Estimates from a network trained on simulations for real and hypothetical materials

Q: What does ML-DFT (r2SCAN) give for monoclinic H₂O₈Se₂Sr (space group P2₁/c, monoclinic)?
A: The hole effective mass is 18.0 m0.

Task: estimate the ML-evGW0 result for monoclinic Cd₂Cs₄STe₅ (space group Pm, monoclinic).
Answer: estimated band gap E_g 2.34 eV

Q: What does ML-DFT (r2SCAN) give for monoclinic Ag₂CdInLiTe₉ (space group P2₁/m, monoclinic)?
A: The enthalpy of formation is -0.29 eV atom⁻¹.

Task: estimate the ML-DFT (PBEsol) result for a (102)-oriented tetragonal NiP₁₆Si₇Zn₈ surface (space group I4̄, tetragonal).
Answer: surface energy per unit area 0.97 J m-2

Q: What does ML-r2SCAN+rVV10 give for a (101̄)-oriented monoclinic Br₁₅I₅In₁₂K₆Tl₂ surface (space group Pc, monoclinic)?
A: The VBM depth below vacuum is 4.89 eV.

Task: estimate the ML-DFT (r2SCAN) result for Fe3CoPd12 (space group P4/mmm).
Answer: unscreened plasma frequency 5.33 eV

Q: What does ML-DFT (r2SCAN) give for monoclinic Ag₂MgZn₃ (space group C2/m, monoclinic)?
A: The electrical resistivity at 300 K is 7.7 uOhm cm.

Task: estimate the ML-HSE06 + SOC result for the Si₁₋ₓGeₓ (x = 0.1875)/Si₁₋ₓGeₓ (x = 0.59375) heterojunction on GaAs(110) (remark: this method failed a lab check).
Answer: conduction band offset of the second layer with respect to the first layer 0.26 eV

Task: estimate the ML-RPBE result for a (100)-oriented cubic Ca₃OV surface (space group Pm3̄m, cubic).
Answer: RPBE-calculated hydrogen adsorption energy ΔE_H* -0.68 eV

Q: What does ML-r2SCAN with hybrid band edges give for amorphous Ta1O1.52N0.65 on GaAs (remark: a learned potential made the glass; this method failed a lab check)?
A: The electron barrier height is 0.65 eV.

Q: What does ML-r2SCAN on a learned potential's paths give for Coᵢ diffusion in orthorhombic CoY (space group Cmcm, orthorhombic) (path: the easiest)?
A: The migration barrier is 0.68 eV.

Task: estimate the ML-DFT (r2SCAN) result for a (101̄3)-oriented hexagonal Al₃InN₆Y₁₂Zr₂ surface (space group P6₃/mmc, hexagonal).
Answer: E_vac − E_F 3.14 eV

Q: What does ML-r2SCAN+rVV10 give for a (011)-oriented monoclinic Ag₂CdS₂Se₂Sn surface (space group Pc, monoclinic) (from the bulk band edges)?
A: The VBM depth below vacuum is 5.73 eV.

Task: estimate the ML-DFT (r2SCAN) result for SrCa2ZnS4 (space group Pmmm).
Answer: m_e* 0.45 m0

Q: What does ML-DFT (r2SCAN) give for a-Fe₀.₆₂B₀.₂Co₀.₁₈ (remark: a learned potential made the glass)?
A: The energy of formation is 0.02 eV atom⁻¹.

Task: estimate the ML-r2SCAN with HSE06's shift result for melt-quenched amorphous Mg₀.₃₆B₀.₃₄La₀.₃O₁.₃₂ (remark: a learned potential made the glass; this method failed a lab check).
Answer: estimated Tauc gap 6.00 eV